Cu1 Na1 Se3 Zr1 (Cmcm), sodium vacancy | ML-r²SCAN with HSE06 band edges (remark: further charges may be stable) | transition level above valence band (0/-1): 0.0 eV
S3 Sr1 (P$\bar{4}$2$_{1}$m), arsenic replacing sulfur | ML-HSE06 hybrid DFT (remark: further charges may be stable) | transition level above valence band (0/-1): 1.2 eV
Al7 N8 Sc1 (Cm), iron replacing scandium | ML-r²SCAN with HSE06 band edges (remark: further charges may be stable) | transition level above valence band (0/-1): 3.8 eV
F1 Ge4 O13 Tl5 Y2 (P2$_{1}$/m), fluorine vacancy | ML-HSE06 hybrid DFT (remark: further charges may be stable) | transition level above valence band (0/-1): 3.5 eV